Machine-learning estimates, not calculations

Os(0001) on VSi2(0001) (C40 structure) by estimated r2SCAN+rVV10 (remark: this method has passed no lab check, and failed one on pairs that react) → ideal work of separation 5 J m-2
P-3m1 Sc2C(0001) on Pnma K2SO4(100) by estimated r2SCAN+rVV10 (remark: this method failed a lab check: work of separation) → ideal work of separation 0.5 J m-2
film of NiAs-type RhTe (10-10) on cubic ZrIr$_{3}$ (100) by estimated r2SCAN+rVV10 → ideal work of separation 3.1 J m-2
Au(001) on ThO2(110) (fluorite structure) by estimated r2SCAN+rVV10 (remark: this method failed a lab check: a work of adhesion's change between two substrates) → ideal work of separation 1 J m-2
film of tetragonal TiH$_{2}$ (112) on orthorhombic AlGaN$_{2}$ (100) [wurtzite (11-20)] by estimated r2SCAN+rVV10 (remark: this method failed a lab check: work of separation) → ideal work of separation 2 J m-2
Fm-3m Au(111) on I4/mmm Pa(110) by estimated r2SCAN+rVV10 → ideal work of separation 3.3 J m-2
film of hexagonal Ta$_{4}$AlC$_{3}$ (0001) on hexagonal TaB$_{2}$ (10-11) by estimated r2SCAN+rVV10 → ideal work of separation 4.5 J m-2
film of fcc Rh (100) on hexagonal PtSb (10-10) by estimated r2SCAN+rVV10 → ideal work of separation 3 J m-2
CaMoO$_{4}$ (112) (scheelite type)–Nb (110) interface by estimated r2SCAN+rVV10 (remark: this method failed a lab check: a work of adhesion's change between two substrates) → ideal work of separation 2 J m-2
Im-3m Ta(100) on Im-3m Mo(111) by estimated r2SCAN+rVV10 → ideal work of separation 4.9 J m-2
film of defect chalcopyrite ZnIn$_{2}$Se$_{4}$ (100) on tetragonal K$_{2}$MgH$_{4}$ (001) by estimated r2SCAN+rVV10 → ideal work of separation 0.2 J m-2
Fm-3m Cs2SnCl6(110) on I-42m Cu2ZnGeS4(110) by estimated r2SCAN+rVV10 → ideal work of separation 0.2 J m-2
film of tetragonal TiAl (001) on cubic GeTe (100) by estimated r2SCAN+rVV10 (remark: this method failed a lab check: work of separation) → ideal work of separation 2.9 J m-2
film of fcc Au (111) on tetragonal MnIr (110) by estimated r2SCAN+rVV10 → ideal work of separation 3.3 J m-2
P-6m2 WC(10-10) on I41/amd Sn(101) by estimated r2SCAN+rVV10 → ideal work of separation 2.1 J m-2
film of orthorhombic LaRh (111) on cubic GaAs (100) by estimated r2SCAN+rVV10 (remark: this method failed a lab check: work of separation) → ideal work of separation 2.1 J m-2
film of α-AlAsO$_{4}$ (0001) on antifluorite Na$_{2}$Te (111) by estimated r2SCAN+rVV10 → ideal work of separation 1.1 J m-2
film of orthorhombic FeAl$_{6}$ (100) on hexagonal TiB$_{2}$ (10-12) by estimated r2SCAN+rVV10 → ideal work of separation 3.4 J m-2
film of tetragonal Nb$_{4}$O$_{5}$ (100) on cubic ZrO$_{2}$ (111) by estimated r2SCAN+rVV10 (remark: this method failed a lab check: work of separation) → ideal work of separation 1.8 J m-2
film of hexagonal Ru (0001) on hexagonal MnSb (10-10) by estimated r2SCAN+rVV10 → ideal work of separation 3 J m-2
P63/mcm Zr5Al3C(10-11) on R-3m RbTbS2(10-14) by estimated r2SCAN+rVV10 (remark: this method failed a lab check: work of separation) → ideal work of separation 1.5 J m-2
film of rhombohedral Ga$_{2}$O$_{3}$ (0001) on tetragonal HfO$_{2}$ (001) by estimated r2SCAN+rVV10 → ideal work of separation 1.3 J m-2
film of bcc W (110) on orthorhombic ZnSb (100) by estimated r2SCAN+rVV10 (remark: this method failed a lab check: work of separation) → ideal work of separation 2.6 J m-2
film of hexagonal Be (0001) on D03 Fe$_{3}$Si (100) by estimated r2SCAN+rVV10 → ideal work of separation 4 J m-2
film of hexagonal Tc (10-10) on cubic YMg (110) by estimated r2SCAN+rVV10 → ideal work of separation 3.4 J m-2
Fm-3m Au(111) on C2/m TiO(20-1) by estimated r2SCAN+rVV10 → ideal work of separation 2.5 J m-2
film of TiSi$_{2}$ (010) [Cmcm] on cubic CsPbCl$_{3}$ (100) by estimated r2SCAN+rVV10 (remark: this method failed a lab check: work of separation) → ideal work of separation 1.2 J m-2
film of WC-type MoP (10-10) on orthorhombic PtGe$_{2}$ (101) by estimated r2SCAN+rVV10 → ideal work of separation 2.1 J m-2
film of orthorhombic ScGe (010) on c-BN (110) by estimated r2SCAN+rVV10 (remark: this method failed a lab check: work of separation) → ideal work of separation 1.8 J m-2
film of hexagonal NbSi$_{2}$ (0001) on rhombohedral Cs$_{2}$O (0001) by estimated r2SCAN+rVV10 (remark: this method failed a lab check: work of separation) → ideal work of separation 0.5 J m-2
film of monoclinic LaNbO$_{4}$ (110) on cubic Rb$_{2}$O (100) by estimated r2SCAN+rVV10 → ideal work of separation 1.3 J m-2
Fm-3m Al(100) on Pm-3m TiRe(111) by estimated r2SCAN+rVV10 → ideal work of separation 4.9 J m-2